Calculated results with some random noise added

| crystal | space group | case | method | result |
|---|---|---|---|---|
| HfO2 | Pca21 | N on O's site next to N on O's site | approximate DFT-HSE06 | binding energy E$_{b}$ (energy released on pairing) for Fermi level in the middle of the gap -0.02 eV |
| MoS$_{2}$ | P6$_{3}$/mmc, #194 | diffusion of interstitial Be, bulk 2H, q = +2 | approximate DFT-r2SCAN | energy barrier for migration within the (0 0 1) plane 0.14 eV |